Surrogate-model predictions

crystal	space group	case	method	result
tetragonal SrTiO3	-	interstitial H next to a N_i interstitial	ML-estimated HSE06	defect-pair binding energy for H_i(+1) + N_i(+3) → H_i–N_i(+4) 0.17 eV
bixbyite In2O3	-	interstitial Cu beside Sn on the In site	ML-predicted HSE06	energy released by the reaction Sn_In(+1) + Cu_i(+2) → Sn_In–Cu_i(+3) -0.75 eV
zinc-blende GaAs	F-43m	extra, interstitial Mn atom beside Be substituting for Ga	ML-HSE06	defect-pair binding energy for Be_Ga(-1) + Mn_i(+1) → Be_Ga–Mn_i(0) 0.59 eV
monoclinic Ga2O3	-	complex of B at a Ga site and a F_i interstitial	ML-estimated HSE06	energy gain upon B_Ga(0) + F_i(-1) → B_Ga–F_i(-1) 0.31 eV
zincite (ZnO)	-	bromine in place of one oxygen atom paired with a Zn_i interstitial	estimated HSE06	energy released by the reaction Br_O(+1) + Zn_i(+2) → Br_O–Zn_i(+3) -0.97 eV
InGaZnO4	P2/m	Sc_Ga-Zr_Zn pair, an ordered alloy	surrogate HSE06	binding energy (positive if they attract) (Fermi level at the valence band's top) 0.13 eV
zircon (ZrSiO4)	-	nearest-neighbour pair of the Mn interstitial and interstitial N	ML-HSE06	binding energy (positive if they attract) (Fermi level at mid-gap) 2.19 eV
wurtzite GaN	P63mc	C on N's site next to interstitial Na	estimated HSE06	binding energy (positive if they attract) (Fermi level at mid-gap) 0.65 eV